Estimates, from a fitted model

For each compound: ML-estimated band gap [eV]; ML-estimated volume per atom [Å³/atom]
AgSrPS4: 3.13 23.0
CsSnCl0.2Br2.8: 1.85 38.4
GaAs0.86P0.14: 1.57 22.2
As2Se1.8S1.2: 1.99 25.0
Cd3Tl2Se4: 1.70 27.3
BaTiS1.8O1.2 (R3m): 1.21 19.57
Cu1.92O0.81Ge0.09N0.18: 2.05 12.91
Sr2GeS4: 3.11 25.3
FeLa3TeO9: 2.34 13.08
RhAsO3.2S0.8: 2.02 14.17
AgGaMn2S4: 2.90 21.7
AgTl6AlS11: 1.59 26.0
Cu1.95Zn1.1Sn0.96Se3.2S0.8: 1.15 22.3
AlN0.98Se0.02: 5.81 10.53
ZnBiSe2S2Br9: 2.04 31.2
AlInSb2: 1.09 31.2
Ga3K3Si7Se20: 2.79 26.5
In2Cr3GeCl3O7: 2.29 15.14
RuMgBa2O6: 1.02 13.28
Pd3Li2Ba8O14: 1.76 16.07
NbH6C2S2Br3: 2.34 16.83
KYTe4O10: 3.70 16.90
NbLa2NaO6: 3.98 13.87
Pb0.77Ge0.23Se: 0.33 27.8
BaHfBi2O6: 2.85 15.54
Ca6Zn3Ge6O5: 1.10 18.00
VLiS3: 1.04 18.38
Sn0.55Ca0.45S: 1.61 24.2
LiTa4Nb3O12: 0.66 11.85
Zn1.8Co0.2Te3O8: 3.31 14.68
SnCuNa2S3: 1.66 22.0
Fe3PrBa4O10: 2.36 15.92